Learned estimates of DFT results for possibly hypothetical materials (not simulated directly):

| Compound | Space group | System | Functional | Remark | Result |
|---|---|---|---|---|---|
| (001)-oriented NbCu₇ surface | P4/mmm | - | ML-r²SCAN | - | work function φ 4.43 eV |
| Sr0.5Ca0.5Hf0.25Sn0.75O3/KSbO3 on Ba0.5Sr0.5HfO3(001) | - | - | an ML model of a dielectric-dependent hybrid + SOC | this method failed a lab check | VBO (first layer relative to the second layer) -0.45 eV |
| Nb₂Sn₈Al | R3 | - | ML-r²SCAN | - | plasma frequency 2.72 eV |
| Nb₂Ti₃ | P4/m | - | ML-r²SCAN | - | plasma frequency 3.27 eV |
| Co₀.₈₃P₀.₁₂B₀.₀₅ metallic glass | - | - | ML-r²SCAN | a learned potential made the glass; the modulus is about 15% above a fully relaxed glass's | modulus of elasticity 159 GPa |
| amorphous Sb28Ge27S21Se24 | - | - | ML-r2SCAN+rVV10 | a learned potential made the glass | modulus of elasticity 27.2 GPa |
| (001)-oriented HgMnSe₂ surface | P4̄m2 | - | ML-r2SCAN+rVV10 | - | E_surf 0.31 J/m2 |
| IrIn31Sb32 | P-43m | - | ML-r2SCAN+rVV10 | - | formation enthalpy -0.16 eV/atom |
| ScRuNbTe | P6₃/mmc | - | ML-r2SCAN+rVV10 | - | predicted band gap 0.00 eV |
| Ca₃In₂P₄ | C2/c | - | ML-r²SCAN | - | G 29.6 GPa |
| NaLaTe₂ | R3̄m | point defect Na_La, defect formation energy minimized over growth conditions | ML-r2SCAN+rVV10 with HSE06 band edges | further charges may be stable | formation energy ΔE_f with the Fermi level at the center of the bandgap 0.44 eV |
| Na₂Sn₂S₃ | Cm | - | ML-r2SCAN+rVV10 | - | formation enthalpy -0.86 eV/atom |